ML-r2SCAN+U predicts that a neutral oxygen vacancy (V$_\text{O}$) in Eu(TeO$_3$)Cl [P$\bar{1}$, #2] (O-rich) has a defect formation energy of 1.60 eV.

ML-r2SCAN+rVV10 gives lanthanum aluminate (01$\bar{1}$2) [R$\bar{3}$c]/molybdenum ditelluride (0001) [P6$_3$/mmc], coincidence cell 2 (remark: this method failed a lab check) a W$_{sep}$ of 0.44 J/m².

ML-r2SCAN with hybrid band edges gives amorphous Si0.9Sr0.1O1.9 on GaP (remark: a learned potential made the glass; this method failed a lab check) a conduction band discontinuity (insulator relative to the semiconductor) of 2.90 eV.

ML-r2SCAN with HSE06 band edges predicts that ScPt$_3$/AlGaN$_2$(000$\bar{1}$) (remark: this method failed a lab check) has an n-type Schottky barrier height of 1.76 eV.

ML-r2SCAN gives Y3Pd2Ag [P4/mmm] a plasma frequency of 5.43 eV.

ML-r2SCAN gives amorphous Ga57Zr22Zn21 oxide (remark: a learned potential made the glass) a static dielectric constant ε$_0$ of 14.3.

ML-r2SCAN gives Mn3Sb on amorphous ZrO2 (remark: a learned potential made the glass) an unrelaxed work of separation of 0.65 J/m².

ML-HSE06 predicts that amorphous O34As7Te38S21 (remark: a learned potential made the glass) has a predicted band gap (tail states excluded) of 1.94 eV.

ML-r2SCAN+rVV10 gives Cu$_5$C$_3$N [P3m1, #156] an enthalpy of formation of 0.17 eV atom⁻¹.

ML-r2SCAN gives RbNdF$_4$ (rubidium neodymium fluoride) [P2$_1$/m, #11] (at 300 K) a phonon thermal conductivity of the isotopically pure crystal of 2.37 W/m·K.

ML-HSE06 predicts that the (101) surface of BaSrSi [Pnma] (from the bulk band edges) has an ionization energy of 2.47 eV.

ML-r2SCAN+rVV10 predicts that amorphous Bi83Zr17 oxide (remark: a learned potential made the glass) has a mass per unit volume of 7.89 g cm⁻³.

ML-HSE06+SOC predicts that the Al$_{0.75}$Ga$_{0.25}$As$_{0.4375}$P$_{0.5625}$–gallium antimonide heterointerface grown on GaP(110) (remark: this method failed a lab check) has a conduction-band edge of the second layer above that of the first layer of -0.15 eV.

ML-r2SCAN+D3 gives a-W$_{0.1}$Si$_{0.18}$As$_{0.13}$Te$_{0.41}$S$_{0.18}$ (remark: a learned potential made the glass) a predicted band gap (tail states excluded) of 1.38 eV.

ML-r2SCAN predicts that NaHf$_3$N$_4$ (sodium hafnium nitride) [Pm$\bar{3}$m, #221] has a bulk modulus B of 240 GPa.

ML-r2SCAN predicts that MnNa$_{12}$C$_{8}$ [Amm2, #38] has an enthalpy of formation of 0.11 eV atom⁻¹.